Surrogate-model predictions

[surrogate r2SCAN+rVV10] YMg(100) deposited on LaZn(110): W_sep = 1.86 J m-2
[surrogate r2SCAN+rVV10] Li3Sb(110) deposited on Sr2ZnN2(001): W_sep = 0.68 J m-2
[surrogate r2SCAN+rVV10] La(001) on BaO-ended BaTiO3(001) (cubic perovskite structure) (remark: this method failed a lab check: a work of adhesion's change between two substrates): W_sep = 1.04 J m-2
[surrogate r2SCAN+rVV10] Ti2O3(01-12) deposited on As2Te3(001) (remark: this method failed a lab check: work of separation): W_sep = 0.77 J m-2
[surrogate r2SCAN+rVV10] TiW(110) [bcc (110)] deposited on TaB2(10-12): W_sep = 4.65 J m-2
[surrogate r2SCAN+rVV10] YSi(001) deposited on NbPd3(001): W_sep = 3.23 J m-2
[surrogate r2SCAN+rVV10] P4/mmm BaNb4O6(001) on Pm-3m PrMg(100): W_sep = 2.4 J m-2
[surrogate r2SCAN+rVV10] TaC(100) deposited on TbPO4(110) (remark: this method failed a lab check: work of separation): W_sep = 0.89 J m-2
[surrogate r2SCAN+rVV10] As(0001) deposited on BaAgP(0001) (remark: this method failed a lab check: work of separation): W_sep = 0.58 J m-2
[surrogate r2SCAN+rVV10] Fd-3m LaNi2(111) on Pnma SrCO3(001) (remark: this method failed a lab check: work of separation): W_sep = 0.98 J m-2
[surrogate r2SCAN+rVV10] RuAl2(111) deposited on monoclinic HfO2(11-1): W_sep = 1.75 J m-2
[surrogate r2SCAN+rVV10] TiGa3(001) deposited on FeNi3(100): W_sep = 4.72 J m-2
[surrogate r2SCAN+rVV10] GaO2H(100) deposited on SnTe(111): W_sep = 0.23 J m-2
[surrogate r2SCAN+rVV10] TaN(11-20) [P-6m2] deposited on ScNi2(110): W_sep = 4.17 J m-2
[surrogate r2SCAN+rVV10] Ru2B3(10-10) deposited on GaSb(110) (remark: this method failed a lab check: work of separation): W_sep = 1.84 J m-2
[surrogate r2SCAN+rVV10] HfTe5(010) deposited on CaAgP(10-10) (remark: this method failed a lab check: work of separation): W_sep = 0.76 J m-2
[surrogate r2SCAN+rVV10] P-4m2 Ga2AsP(100) [zincblende (110)] on Fm-3m PbS(100): W_sep = 0.5 J m-2
[surrogate r2SCAN+rVV10] Ti3SiC2(0001) deposited on CaMg2N2(0001) (remark: this method failed a lab check: work of separation): W_sep = 1.57 J m-2
[surrogate r2SCAN+rVV10] P63/mmc AuSn(0001) on P21/m PbTi3O7(100) (remark: this method failed a lab check: work of separation): W_sep = 0.71 J m-2
[surrogate r2SCAN+rVV10] PbS(100) deposited on cubic CuI(100): W_sep = 0.49 J m-2
[surrogate r2SCAN+rVV10] Sr(001) deposited on Co-terminated FeSi-type CoSi(111) (remark: this method has passed no lab check, and failed one on pairs that react): W_sep = 1.95 J m-2
[surrogate r2SCAN+rVV10] P4/mmm MnPd(101) on R-3m PtTe(0001): W_sep = 1.52 J m-2
[surrogate r2SCAN+rVV10] Ni3Si(100) deposited on SrPd2(100): W_sep = 3 J m-2
[surrogate r2SCAN+rVV10] Cu(111) on Li3PO4(010) (lithiophosphate structure) (remark: this method failed a lab check: a work of adhesion's change between two substrates): W_sep = 0.64 J m-2
[surrogate r2SCAN+rVV10] P42/mnm MoO2(101) on P63/mmc CuAlO2(11-20) (remark: this method failed a lab check: work of separation): W_sep = 1.89 J m-2
[surrogate r2SCAN+rVV10] Cmcm ZrSi2(021) on F-43m CuI(110) (remark: this method failed a lab check: work of separation): W_sep = 0.8 J m-2
[surrogate r2SCAN+rVV10] Pnma Cr3C2(001) on P4/mmm TaRu(110): W_sep = 5.44 J m-2
[surrogate r2SCAN+rVV10] ScPd3(111) deposited on ZrS2(0001) (remark: this method failed a lab check: work of separation): W_sep = 1.37 J m-2
[surrogate r2SCAN+rVV10] P63/mmc Mo2GaC(10-10) on I4/mcm CoSn2(110): W_sep = 1.8 J m-2
[surrogate r2SCAN+rVV10] LaYO3(110) deposited on B6P(01-12): W_sep = 1.92 J m-2
[surrogate r2SCAN+rVV10] Rh(111) deposited on LaVO4(010) (remark: this method failed a lab check: work of separation): W_sep = 0.88 J m-2
[surrogate r2SCAN+rVV10] Ti3AlC2(0001) deposited on hexagonal Co(10-10): W_sep = 4.82 J m-2